Estimates, from a fitted model

Columns: ML-estimated lattice parameter a [Å]; ML-estimated melting point [kelvins]
tetragonal CaGe₂O₂ (I4/mmm): 4.62, 1309
hexagonal RbVS₃ (P6₃/mmc): 8.6, 918
rocksalt thulium phosphide: 5.59, 2932
cubic Lu₃Sn₄Au₃ (I4̄3d): 8.4, 1451
cubic Gd₂GaTaO₇ (Fd3̄m): 9.5, 2121
Te1.58MoO0.42 (P63/mmc): 3.65, 1351
Sr2Pr2Ti2Zn2O11 (P4/mmm): 4.10, 1860
cubic Sr₃Y₂B₆O₁₅ (Ia3̄): 10.6, 1669
tetragonal Gd₂Pd₂O₅ (P4₂/m): 7.7, 1869
hexagonal Rb₀.₂₇Na₁.₅₃Mo₆Se₆ (P6₃/m): 9.9, 1260
cubic Nd₃S (Pm3̄m): 4.67, 1712
cubic Li₃Dy₃Te₂O₁₂ (Ia3̄d): 9.4, 1836
tetragonal Cs₃H₅Pd (P4/mbm): 8.0, 683
cubic Hf₄ZnCu₃S₁₂ (Im3̄): 9.7, 1478
hexagonal Tb₅Bi₃Br (P6₃/mcm): 9.6, 1886
tetragonal YMgAsO (P4/nmm): 4.00, 2038